{"compound": "rhombohedral BaY2ZrO6", "space_group": "R3", "method": "ML-r2SCAN", "bulk modulus B0 [GPa]": 133}
{"compound": "rhombohedral HfTiRu4Ge2", "space_group": "R-3m", "method": "ML-r2SCAN", "static k value": 56.8}